strontium lanthanum gallate (P3m1) / ML-DFT (r2SCAN) / static relative permittivity 20.8
KZnP3O9 (P-1) / ML-DFT (r2SCAN) / static relative permittivity 6.01
LiBiSnS4 (P4/nnc) / ML-r2SCAN+rVV10 and PBEsol+U / static relative permittivity 27.5
HgC12N6H8Br2 (P-1) / ML-r2SCAN and r2SCAN+rVV10 / static relative permittivity 5.10
SrSc2(P2O7)2 (P-1) / ML-DFT (r2SCAN) / static relative permittivity 9.1
In4Sn4Si4AsP3 (Cm) / ML-r2SCAN+rVV10 / static relative permittivity 14.5
HgHCl (P4/nmm) / ML-r2SCAN and HSE06 / static relative permittivity 15.2
Mg4O9 (C2/m) / ML-r2SCAN+U and PBEsol+U / static relative permittivity 7.0